Estimated by a model fitted to DFT

crystal, symmetry, case, theory, migration barrier [eV]
GaN, P63mc, "W migration by the interstitial mechanism, wurtzite, charge +4", surrogate r2SCAN meta-GGA, 1.47